Estimated by a model fitted to DFT

With estimated HSE06, we obtain for Cu occupying one Hf site paired with substitutional Lu on the Hf site at nearest-neighbour distance in baddeleyite-type HfO2 (remark: shallow levels aren't counted) a 0/-1 level, VBM-referenced of 0.88 eV.

Calculations on the first-neighbour pair formed by substitutional B on the Si site and Sr substituting for Si in α-quartz SiO2 (space group P3221) with ML-predicted HSE06 (remark: shallow levels aren't counted) yield a -2/-3 level, VBM-referenced of 5.01 eV.

Calculations on the complex formed by an As-on-Si substitution and an interstitial vanadium atom in 4H-SiC (space group P63mc) with ML-HSE06 (remark: shallow levels aren't counted) yield an E(+/0) - E_VBM of 2.48 eV.

With ML-predicted HSE06, we obtain for C on N's site next to Sr on B's site in bulk hexagonal BN (remark: shallow levels aren't counted) a E(+1/0) − E_VBM of 1.23 eV.

With surrogate HSE06, we obtain for Si substituting for Ga adjacent to the Ga vacancy in wurtzite GaN (remark: shallow levels aren't counted) a transition level above valence band (+1/0) of 0.96 eV.

Calculations on C at an interstitial site directly beside an interstitial Li atom in c-Si with ML-estimated HSE06 (remark: shallow levels aren't counted) yield a transition level for +1/0 relative to the VBM of 0.52 eV.

With surrogate HSE06, we obtain for interstitial Cl next to interstitial Mn in monoclinic ZrO2 (remark: shallow levels aren't counted) a 0/-1 level, VBM-referenced of 3.81 eV.